Estimates, from a fitted model

ML-estimated heat conductivity [W/m·K]
Bi0.3Sb0.7: 10
NiMg3BrO6F: 3.3
CsBiSeO: 0.60
Ir0.9Sn0.1O2 (P42/mnm): 67
LiHoSe2: 2.3
AgCr1.65Sn0.35S4: 1.3
BaFMgBiS3: 0.8
Mg5Ga2Sb6: 2.6